Properties predicted by machine learning for real and hypothetical materials.

L21 Co2FeAl(111) deposited on wurtz-stannite Cu2CdSiS4(010) | ML-r²SCAN+rVV10 with HSE06 band edges (remark: this method failed a lab check) | electron barrier 1.18 eV
Mn28Ga10Ge9 (space group P-6m2, #187) | ML-r²SCAN | estimated band gap 0.00 eV
Zn0.625Mg0.375S0.5625Se0.4375/GaP0.8125Sb0.1875 on Al0.25Ga0.75P(001) | ML-HSE06 + spin-orbit coupling (remark: this method failed a lab check) | hole barrier from the first layer into the second -1.54 eV
(01-18)-oriented Ra3PtO4 surface (space group R-3m, #166) | ML-r²SCAN | ionization energy 2.40 eV
(113)-oriented MnCaZn3Al4 surface (space group P4/mmm, #123) | ML-PBEsol | work function 3.98 eV
Pd9Bi2Sb (space group P4/mmm, #123) | ML-r²SCAN | energy of formation -0.25 eV/atom
SrTh(LaO3)2 (space group Pmn21) | ML-HSE06 | static permittivity 27.1
SrMg6O(AsO4)4 (space group R-3m), (11-20) surface | ML-r²SCAN | ionization energy 6.12 eV
Ba4Sr2Ga9SiMo2Au12 (space group P-6, #174) | ML-HSE06 | estimated band gap 0.00 eV
cubic La2O3(110)/monoclinic As2Te3(001) heterojunction | ML-r²SCAN+rVV10 with HSE06 band edges | valence offset (film less substrate) -2.15 eV
(01-1)-oriented AgRhF6 surface (space group P-1, #2) | ML-r²SCAN | ionization energy 8.22 eV
MnCrHfO7 (space group P-31c, #163) | ML-r²SCAN+U+rVV10 | energy of formation -2.33 eV/atom